A fitted model's guesses for known or invented materials

We ran ML-r²SCAN+D3 on amorphous Ga$_9$As$_{18}$Se$_{34}$S$_{39}$ (remark: a learned potential made the glass) and found that its formation energy is -0.12 eV/atom.

We ran ML-r²SCAN on Cd$_2$Cu$_4$Ge$_3$Se$_9$(001) in P$\bar{1}$ and found that its ionization energy is 5.16 eV.

We ran ML-r²SCAN with HSE06 band edges on Li substituting for Mg in periclase (MgO) (in the growth that favours it most) (remark: further charges may be stable) and found that its formation energy with Fermi level in mid gap is -0.83 eV.

When the hafnium ruthenium cobalt boride Hf$_2$RuCo$_5$B$_2$ in P4/mbm is calculated with ML-r²SCAN, the estimated band gap is 0.00 eV.

We ran ML-r²SCAN+rVV10 on Cs3CeZr2Cl11 in P-1 and found that its bulk modulus is 18.2 GPa.

We ran ML-HSE on Ra$_2$EuSbO$_6$ in Fm$\bar{3}$m and found that its estimated band gap is 3.44 eV.

When interstitial V in InVO4 in Pbcn (in the growth that favours it most) is calculated with ML-r²SCAN with HSE06 band edges (remark: further charges may be stable), the formation energy with Fermi level in mid gap is -0.54 eV.

We ran ML-r²SCAN on Ba$_7$I$_2$F$_{12}$ in P$\bar{6}$ and found that its electronic permittivity by r2SCAN is 2.81.

We ran ML-r²SCAN+rVV10 with HSE06 band edges on the Y$_3$Ge$_5$(011)/SrSi$_6$N$_8$(010) interface (remark: this method failed a lab check) and found that its electron barrier is 2.38 eV.

When amorphous (SnO$_2$)$_{0.72}$(HfO$_2$)$_{0.18}$(TiO$_2$)$_{0.1}$ is calculated with ML-r²SCAN+rVV10 (remark: a learned potential made the glass), the formation energy is -2.25 eV/atom.

We ran ML-r²SCAN+rVV10 with HSE06 band edges on a K(110) coating on orthorhombic perovskite-type NaTaO$_3$(001) and found that its electron barrier is -0.22 eV.

When a Pt(001) coating on rock salt-type MgO(001) is calculated with ML-r²SCAN+rVV10 with HSE06 band edges, the electron barrier is 4.21 eV.

When K$_4$BN$_2$Cl(11$\bar{2}$1) in P321 is calculated with ML-r²SCAN+rVV10, the surface energy is 0.34 J/m2.

When Na$_9$Y$_2$V$_9$In$_6$O$_{40}$ in P2$_1$ is calculated with ML-r²SCAN, the shear modulus is 33.7 GPa.

When the CaSnO$_3$/NaNbO$_3$ heterojunction (substrate: KTaO$_3$(001)) is calculated with an ML model of a dielectric-dependent hybrid with spin–orbit coupling (remark: this method failed a lab check), the electron barrier from the first layer into the second is -0.87 eV.

We ran ML-r²SCAN+U on Tl$_4$Hg$_8$FeTiNb$_{10}$O$_{39}$ in P1 and found that its shear modulus is 28.8 GPa.